Machine-learning estimates, not calculations

We ran ML-predicted HSE06 on a single Ta atom replacing Hf as a nearest neighbour of Ge on the Zr sublattice in HfZrO4 (Pc) (an ordered alloy) and found that its charge-neutral pair binding energy is 0.49 eV.
When the C_i-Cu_i pair in diamond cubic Si is calculated with surrogate HSE06, the complex binding energy with E_F at mid-gap is 0.94 eV.
We ran ML-predicted HSE06 on W on Hf's site next to interstitial Li in monoclinic HfO2 and found that its fixed-charge binding energy for W_Hf(0) + Li_i(+1) → W_Hf–Li_i(+1) is 0.15 eV.
When Ca occupying one Ga site and the Mg_Ga substitutional defect side by side in β-Ga2O3 is calculated with estimated HSE06, the binding energy associated with Ca_Ga(-1) + Mg_Ga(0) → Ca_Ga–Mg_Ga(-1) is 0.22 eV.